# ML estimates

Q: What does ML-DFT-r2SCAN give for In3Ni3Mg2 (No. 193)?
A: The absorption of a small sphere in water (700 to 1350 nm) is 4.04 μm²/μm³.

Task: estimate the ML-DFT-r2SCAN result for Cr2BeN3 (No. 36).
Answer: absorption of a small sphere in water (700 to 1350 nm) 5.67 μm²/μm³

Q: What does ML-DFT-r2SCAN give for PtSbSi2 (P-3m1)?
A: The absorption of a small sphere in water (700 to 1350 nm) is 5.41 μm²/μm³.

Q: What does ML-DFT-r2SCAN give for Al3ScPd2Zr3 (No. 189)?
A: The absorption of a small sphere in water (700 to 1350 nm) is 4.46 μm²/μm³.

Q: What does ML-DFT-r2SCAN give for Pd8AsP2 (C2/m)?
A: The absorption of a small sphere in water (700 to 1350 nm) is 5.61 μm²/μm³.

Q: What does ML-DFT-r2SCAN give for YHfN (No. 129)?
A: The absorption of a small sphere in water (700 to 1350 nm) is 7.71 μm²/μm³.

Task: estimate the ML-DFT-r2SCAN result for TiSnSi (Fddd).
Answer: absorption of a small sphere in water (700 to 1350 nm) 4.76 μm²/μm³

Task: estimate the ML-DFT-r2SCAN result for Sr2Zr5Si2 (No. 64).
Answer: absorption of a small sphere in water (700 to 1350 nm) 5.98 μm²/μm³

Task: estimate the ML-DFT-r2SCAN result for Ca4BeAlMo6Au8 (P-4m2).
Answer: absorption of a small sphere in water (700 to 1350 nm) 4.37 μm²/μm³

Q: What does ML-DFT-r2SCAN give for Re2Sc2SrSb (No. 63)?
A: The absorption of a small sphere in water (700 to 1350 nm) is 4.56 μm²/μm³.

Task: estimate the ML-DFT-r2SCAN result for Zr10GeSb6 (P-31m).
Answer: absorption of a small sphere in water (700 to 1350 nm) 5.23 μm²/μm³

Q: What does ML-r²SCAN+rVV10 give for YCaC (P4/nmm)?
A: The absorption of a small sphere in water (700 to 1350 nm) is 11.0 μm²/μm³.